Q: What does ML-r2SCAN+rVV10 give for amorphous Ge37Nb15Se48 (remark: a learned potential made the glass)?
A: The energy of formation from the elements is -0.29 eV/atom.

Q: What does ML-DFT-r2SCAN give for a (101)-oriented surface of tetragonal AgAlSnSe4 (space group I-4, tetragonal)?
A: The Ead of H using r²SCAN is 0.15 eV.

Task: estimate the ML-HSE06+SOC result for In0.3125Ga0.6875Sb/In0.125Al0.875Sb on InP(001) (remark: this method failed a lab check).
Answer: valence band discontinuity ΔEv (positive if higher in In0.3125Ga0.6875Sb) 0.47 eV

Q: What does ML-DFT-r2SCAN give for HfAs2O7 (space group Pm-3m)?
A: The electronic dielectric constant is 2.97.

Task: estimate the ML-DFT-r2SCAN result for rhombohedral Ba2Ga11Cu8Ni4Sb (space group R3, rhombohedral).
Answer: Drude plasma frequency 3.36 eV

Q: What does ML-DFT-r2SCAN give for rhombohedral Gd3LuGe4O14 (space group R-3m, rhombohedral)?
A: The shear elastic modulus is 118 GPa.

Q: What does ML-DFT-r2SCAN give for orthorhombic YPt (space group Cmcm, orthorhombic)?
A: The Drude plasma frequency is 4.96 eV.

Task: estimate the ML-DFT-HSE06 result for LuMo5ReSe2S6 (space group P1).
Answer: predicted band gap 1.61 eV

Q: What does ML-DFT-HSE06 give for a (110)-oriented surface of monoclinic bismuth tungsten oxide (space group C2/m, monoclinic) (from the bulk band edges)?
A: The VBM depth below vacuum is 6.39 eV.

Q: What does ML-DFT-HSE06 give for SrMnAuO4 (space group P2/c)?
A: The static dielectric constant ε0 is 10.8.

Task: estimate the ML-DFT-r2SCAN result for MgZrCuAg (space group F-43m) (remark: without LO-TO splitting).
Answer: highest Γ-point phonon frequency 245 cm-1

Q: What does ML-DFT-r2SCAN give for a neutral Va_Pa center in orthorhombic BaPa2O6 (space group Pbam, orthorhombic) (Pa-rich conditions)?
A: The energy of formation is 15.68 eV.

Task: estimate the ML-GW (G₀W₀@r2SCAN) result for cubic caesium tetrathiomolybdate (space group Fd-3m, cubic).
Answer: predicted band gap 3.10 eV

Task: estimate the ML-HSE06+SOC result for the Ga0.4375In0.5625As–InSb0.125P0.875 heterointerface, pseudomorphic on InP(001) (remark: this method failed a lab check).
Answer: conduction band discontinuity ΔEc (positive if higher in InP0.875Sb0.125) 0.24 eV

Q: What does ML-r2SCAN+rVV10 with HSE06 band edges give for Pbcn MgTe2O5(110) on P63/mmc WSe2(0001)?
A: The valence band discontinuity ΔEv (positive if higher in MgTe2O5) is -0.86 eV.

Task: estimate the ML-DFT-r2SCAN result for a (011)-oriented surface of orthorhombic WGeSi4 (space group Pmma, orthorhombic).
Answer: WF 4.76 eV

Q: What does ML-DFT-r2SCAN give for MoTi on amorphous HfSiO4 (remark: a learned potential made the glass; this method failed a lab check)?
A: The EWF is 4.02 eV.

Q: What does ML-r2SCAN+U give for monoclinic AgNiCl6 (space group P21/c, monoclinic) (at 300 kelvin)?
A: The κ_lat without phonon-isotope scattering is 1.45 W m⁻¹ K⁻¹.

Task: estimate the ML-DFT-HSE06 result for an Al_Sn center in orthorhombic stannic sulfide (space group Imma, orthorhombic) (remark: further charges may be stable).
Answer: (-1/0) level relative to the valence band maximum 0.59 eV

Q: What does ML-r2SCAN+rVV10 give for amorphous titanium lithium oxide (Ti0.78Li0.22O1.67) (remark: a learned potential made the glass)?
A: The energy of formation from the elements is -3.19 eV/atom.

Q: What does ML-DFT-HSE06 give for monoclinic Pd2SiO6 (space group C2/m, monoclinic)?
A: The electronic dielectric constant is 6.14.

Q: What does ML-r2SCAN+rVV10 give for monoclinic Ba6TeSe5 (space group C2/m, monoclinic) (at 300 kelvin)?
A: The κ_lat without phonon-isotope scattering is 5.0 W m⁻¹ K⁻¹.

Q: What does ML-r2SCAN+U give for SrB2S4O16 (space group C2/c) (remark: without LO-TO splitting)?
A: The highest Γ-point phonon frequency is 1400 cm-1.

Q: What does ML-r2SCAN with HSE06's shift give for a-Si-Se-Ge (24 at.% Se and 16 at.% Ge, balance Si) (remark: a learned potential made the glass; this method failed a lab check)?
A: The predicted Tauc optical gap is 1.22 eV.